1. tetragonal PdTaTi2N in P4/mmm: ML-r²SCAN interband part of Im ε(ω) at a photon energy of 1.5 eV 26.4
2. HfCrSi in P-62m: ML-r²SCAN interband part of Im ε(ω) at a photon energy of 1.5 eV 23.8
3. Mn4TiRu5 in P4/mmm: ML-r²SCAN interband part of Im ε(ω) at a photon energy of 1.5 eV 28.9
4. orthorhombic Ru2Zn2NbMn4Yb2 in Cmcm: ML-r²SCAN interband part of Im ε(ω) at a photon energy of 1.5 eV 31.1
5. monoclinic ZrScLa2P4 in P2/m: ML-r²SCAN interband part of Im ε(ω) at a photon energy of 1.5 eV 7.5
6. monoclinic Bi4In2LaBa2 in C2/m: ML-r2SCAN+rVV10 interband part of Im ε(ω) at a photon energy of 1.5 eV 11.6
7. hexagonal In7Ni5Zr6 in P63/mcm: ML-r²SCAN interband part of Im ε(ω) at a photon energy of 1.5 eV 27.8
8. monoclinic Zn4Al6Mn5Y3 in C2/c: ML-r²SCAN interband part of Im ε(ω) at a photon energy of 1.5 eV 26.7
9. monoclinic Pd4Ti2Ge in C2/m: ML-r²SCAN interband part of Im ε(ω) at a photon energy of 1.5 eV 26.5
10. RaRhAsF in P4/nmm: ML-r²SCAN interband part of Im ε(ω) at a photon energy of 1.5 eV 4.12
11. tetragonal MoTa2Sc in P4/mmm: ML-r²SCAN interband part of Im ε(ω) at a photon energy of 1.5 eV 26.3
12. hexagonal AlNi3Cu2Ge4 in P-6m2: ML-r²SCAN interband part of Im ε(ω) at a photon energy of 1.5 eV 28.7
13. orthorhombic Ga2Cu3Sr in Cmcm: ML-r²SCAN interband part of Im ε(ω) at a photon energy of 1.5 eV 22.3
14. monoclinic Rh2V3AlY2Ce7 in C2/m: ML-r²SCAN interband part of Im ε(ω) at a photon energy of 1.5 eV 31.5
15. tetragonal Zr5TeP2 in I4/mcm: ML-r²SCAN interband part of Im ε(ω) at a photon energy of 1.5 eV 25.3
16. Mg3In3Ga6IrPt3 in Cmcm: ML-r²SCAN interband part of Im ε(ω) at a photon energy of 1.5 eV 24.9